Rough figures, taken from calculations and perturbed at random.

Within the approximate r²SCAN+rVV10 with HSE06 band edges approximation, the hole barrier for a TaC(100)/cubic LaAlO3(110) stack (remark: this method failed a lab check: a barrier's change between two metals on one substrate) takes the value about 4.01 eV.
Evaluating the segregation energy (from the interior of Si) for Cu as an interstitial at the interface of Ge on Si(110) (1.59×10¹⁴ per cm²) (remark: another sort of site lies lower) with approximate hybrid DFT (HSE06) gives about 0.04 eV.
For a system consisting of diffusion of N-site F via N vacancies in BN (F-43m, zinc-blende, +3 charge state) (remark: The guest and the vacancy have formal charges of one sign, so they may repel, and be kept together only by the definition), the approximate hybrid DFT (HSE06) migration barrier (in all three dimensions) is 5.5 eV.
What does approximate PBE0 give for the binding energy (positive if they attract) (Ba_Hf(-2) + Nb_Hf(-1) → Ba_Hf–Nb_Hf(-3)) of Ba on Hf's site next to Nb on Hf's site in monoclinic HfO2 (P21/c)? -0.28 eV.
For a defect pair of O replacing N and O replacing N (O_N–O_N) in wurtzite AlN (P63mc), approximate hybrid DFT (HSE06) gives the transition level above valence band (0/-2) as 5.48 eV.
We report the approximate r²SCAN+rVV10 work of separation for TiO2(110) [P42/mnm] covered by Pd3B(010) (remark: this method failed a lab check: work of separation) as about 1.2 J/m².
For the hole barrier from the lower sheet into the upper for a WSe2/CdI2 van der Waals heterostructure (remark: this method failed a lab check: barrier for holes), the approximate r²SCAN+rVV10 with HSE06 band edges value is -1.72 eV.
In approximate DFT (r2SCAN), the migration barrier (within the (0 0 1) plane) associated with interstitial Sb diffusion in LiTaO3 (R3c, rhombohedral, +5 charge state) is 4.1 eV.
As for monolayer HfS2 on Td-MoTe2 (remark: this method failed a lab check: a barrier's change between two contacts, against spectra), the hole barrier with approximate r²SCAN+rVV10 with HSE06 band edges comes out at about 1.8 eV.
Q: What is the approximate hybrid DFT (HSE06) binding energy (positive if they attract) (between neutral defects) for a defect pair of Te replacing As and Te replacing As (Te_As–Te_As) in zinc-blende AlAs (F-43m) (remark: the host may rearrange around Te_As–Te_As(0))? A: -0.24 eV.
Here the shift of the electron barrier for As for Ge in plane 3 (site 1, with 4 Ge as neighbours) at a contact of amorphous Ti0.50Ge0.50 on Ge, sample 2 is given by approximate r²SCAN (VASP, unrelaxed) as about -0.41 eV.
In approximate DFT (r2SCAN), the segregation energy (from the interior of Si0.75Ge0.25) associated with the Na interstitial at the interface between the Si layer and the underlying Si0.75Ge0.25(001) (impurity sheet density 0.83×10¹⁴ cm⁻²) (remark: the alloy is an ordered stand-in) is about 0.0 eV.
Applied to crystalline PtRe on amorphous Al2O3 with 7 O/nm² between them (remark: a learned potential made the glass), approximate DFT (r2SCAN) gives the unrelaxed work of separation as about 1.93 J/m².
For diffusion of La-site Fe via La vacancies in La2O3 (P-3m1, hexagonal, -3 charge state, unpaired electrons: 5), the approximate hybrid DFT (HSE06) migration barrier (within the (0 0 1) plane) is 1.7 eV.
The short answer is that the approximate PBE0 transition level above valence band (0/-1) for C on Si's site next to Zr on Si's site in alpha-quartz SiO2 (P3221) is 6.99 eV.
In the approximate hybrid DFT (HSE06) description of Al on Hf's site next to Sn on Hf's site in monoclinic HfO2 (P21/c), the binding energy (positive if they attract) (Al_Hf(-1) + Sn_Hf(0) → Al_Hf–Sn_Hf(-1)) is 0.2 eV.
Note that the approximate r²SCAN+rVV10 with HSE06 band edges conduction offset (film less substrate) for the tetragonal ZrO2(100)/cubic LaAlO3(110) heterointerface is 0.89 eV.
Result for C on O's site next to N on O's site in beta-Ga2O3 (C2/m), approximate hybrid DFT (HSE06) level, transition level above valence band (+1/-1): about 2.6 eV.
